Machine-learning estimates, not calculations

Formula; Functional; Remark; Work of separation W_sep [J/m²]
R-3m SmSI(0001) on P-3m1 Pd3P2S8(0001); ML-r2SCAN+rVV10; -; 0.1
Fm-3m ScB12(100) on I41/a CaWO4(001); ML-r2SCAN+rVV10; this method failed a lab check: work of separation; 1.4
MoP(0001) [P6̄m2]/InNbO₄(010) [P2/c] junction; ML-r2SCAN+rVV10; this method failed a lab check: work of separation; 2.5
PdTe₂(0001) [P3̄m1]/Re(101̄0) [P6₃/mmc] junction; ML-r2SCAN+rVV10; -; 2.5
ScSb(100) [Fm3̄m]/BaCu₂O₂(101) [I4₁/amd] junction; ML-r2SCAN+rVV10; this method failed a lab check: work of separation; 0.7
LaCuO₃(112̄0) [R3̄c]/Cd(0001) [P6₃/mmc] junction; ML-r2SCAN+rVV10; -; 1.4
Fd-3m YNi2(111) on Fm-3m SrO(100); ML-r2SCAN+rVV10; this method failed a lab check: work of separation; 1.3
Fm-3m Co2MnSi(211) on P-6m2 WC(11-20); ML-r2SCAN+rVV10; -; 4.1
Pm-3m LaPd3(111) on P21/m ZrTe3(001); ML-r2SCAN+rVV10; -; 1.3
Cu(111) on Al-ended Ti2AlC(0001) (211 MAX structure); ML-r2SCAN+rVV10; this method has passed no lab check, and failed one on pairs that react; 3.2
MoO₂(100) [P2₁/c]/LaCuOSe(100) [P4/nmm] junction; ML-r2SCAN+rVV10; this method failed a lab check: work of separation; 1.1
P-62m TaN(10-11) on Fm-3m SrTe(100); ML-r2SCAN+rVV10; this method failed a lab check: work of separation; 1.1
RbI(110) [Fm3̄m]/Ca₂Si(011) [Pnma] junction; ML-r2SCAN+rVV10; -; 0.5
Ag(111) on PbO(001) (litharge structure); ML-r2SCAN+rVV10; this method failed a lab check: a work of adhesion's change between two substrates; 0.6
YH₂(111) [Fm3̄m]/CaGe₂O₅(100) [P1̄] junction; ML-r2SCAN+rVV10; this method failed a lab check: work of separation; 2.1
interface between Cu₃Au(111) and TiO2-terminated SrTiO₃(001); ML-r2SCAN+rVV10; this method failed a lab check: a work of adhesion's change between two substrates; 1.1